Properties predicted by machine learning for possibly hypothetical materials

formula	symmetry	method	surface energy [J m⁻²]
Ga6Cu4SbRh3S17(10-1)	#11	ML-r2SCAN meta-GGA	0.5
TlBi4Li3Mo8O32(1-10)	#2	ML-r2SCAN meta-GGA	0.3